Estimated by a model fitted to DFT

Pnma chrome carbide (001) on a P4_2/nmc hafnium oxide (001) substrate
functional: ML-r²SCAN+rVV10
remark: this method failed a lab check: work of separation
separation work: 2.04 J/m^2

R-3 antimony triiodide (0001) on a Fm-3m lead sulfide (111) substrate
functional: ML-r²SCAN+rVV10
separation work: 0.25 J/m^2

P4_2/mnm iridium oxide (110) on a F-43m indium arsenide (100) substrate
functional: ML-r²SCAN+rVV10
remark: this method failed a lab check: work of separation
separation work: 2.1 J/m^2

Fm-3m nickel(110) on a R32 trinickel diselenide (10-11) substrate
functional: ML-r²SCAN+rVV10
separation work: 2.47 J/m^2

R-3c LaCuO3(01-12) on Pnma Sr2Sn(001)
functional: ML-r²SCAN+rVV10
remark: this method failed a lab check: work of separation
separation work: 3.8 J/m^2

Fd-3m bismuth iridate (110) on a Pm-3m LaZn(110) substrate
functional: ML-r²SCAN+rVV10
separation work: 3.9 J/m^2

I4/mcm Ni2B(101) on P63/mmc V2AlC(0001)
functional: ML-r²SCAN+rVV10
separation work: 5.41 J/m^2

Pm-3m VIr3(100) on a Cmcm V2B3(010) substrate
functional: ML-r²SCAN+rVV10
separation work: 5.61 J/m^2

Pm-3m lanthanum tristannide (111) on a P6_3/mmc Pt2B(0001) substrate
functional: ML-r²SCAN+rVV10
separation work: 2.97 J/m^2

F-43m zinc telluride (111)B on a R-3c alumina(0001) substrate
functional: ML-r²SCAN+rVV10
separation work: 0.7 J/m^2

Ti-terminated 211 MAX-structured Ti2SC(0001) with a rhodium(111) overlayer
functional: ML-r²SCAN+rVV10
remark: this method has passed no lab check, and failed one on pairs that react
ideal work of separation (W_sep): 5.84 J/m^2

I4/mmm Rb2HgO2(001) on a F-43m ScNiSb(100) substrate
functional: ML-r²SCAN+rVV10
separation work: 0.86 J/m^2